According to ML-r2SCAN with HSE06 band edges, PdSn3 in contact with AlP(001) (remark: this method failed a lab check) has an electron barrier height of 0.8 eV.